Machine-learning estimates, not calculations

Nb(110) coating on KTaO3(110) by ML-estimated r2SCAN+rVV10 (remark: this method failed a lab check: a work of adhesion's change between two substrates) → work of separation 1.8 J/m²
Ir2Si(001) (Pnma) on a Co2AlSi2(0001) (P-3m1) substrate by ML-estimated r2SCAN+rVV10 → work of separation 3.58 J/m²
Ti2O3(01-12) (R-3c) on a Ca2Sn(001) (Pnma) substrate by ML-estimated r2SCAN+rVV10 (remark: this method failed a lab check: work of separation) → work of separation 1.35 J/m²
Fm-3m Pb(111) on Pm-3m CsBr(110) by ML-estimated r2SCAN+rVV10 (remark: this method failed a lab check: work of separation) → work of separation 0.28 J/m²
Ge(110) (Fd-3m) on a Rb2O(110) (Fm-3m) substrate by ML-estimated r2SCAN+rVV10 → work of separation 1.14 J/m²
P6/mmm LaCu2(10-10) on Cmcm HfGe2(021) by ML-estimated r2SCAN+rVV10 → work of separation 2.65 J/m²
Pd(111) coating on Pd2Si(0001) by ML-estimated r2SCAN+rVV10 (remark: this method has passed no lab check, and failed one on pairs that react) → work of separation 3.34 J/m²
R-3m B(01-12) on Pna21 MgSiN2(010) by ML-estimated r2SCAN+rVV10 → work of separation 3.86 J/m²
HfN(100) (Fm-3m) on an AlInP2(112) (P-4m2) [zincblende (110)] substrate by ML-estimated r2SCAN+rVV10 (remark: this method failed a lab check: work of separation) → work of separation 1.61 J/m²
LaCd(111) (Pm-3m) on a GeO2(10-10) (P3121) substrate by ML-estimated r2SCAN+rVV10 (remark: this method failed a lab check: work of separation) → work of separation 3.87 J/m²
Na3As(10-10) (P63/mmc) on a C(110) (Fd-3m) substrate by ML-estimated r2SCAN+rVV10 → work of separation 0.89 J/m²
P63/m LaBr3(10-10) on I4/m Ga2Te5(100) by ML-estimated r2SCAN+rVV10 → work of separation 0.23 J/m²
Rb2Se(110) (Fm-3m) on a RuSi(110) (P213) substrate by ML-estimated r2SCAN+rVV10 → work of separation 0.9 J/m²
ZnS(110) (F-43m) on a Ga2AsP(100) (P-4m2) [zincblende (110)] substrate by ML-estimated r2SCAN+rVV10 → work of separation 1.6 J/m²
BaBiO3(111) (C2/m) on a SrMg2N2(0001) (P-3m1) substrate by ML-estimated r2SCAN+rVV10 → work of separation 1.25 J/m²
Pm-3m SrTl(111) on P-6m2 MoC(11-20) by ML-estimated r2SCAN+rVV10 → work of separation 2.27 J/m²